Within ML-r2SCAN, a neutral vacant oxygen site in TbIG [C2, #5] (under oxygen-rich conditions) is found to have a ΔE_f of 3.90 eV.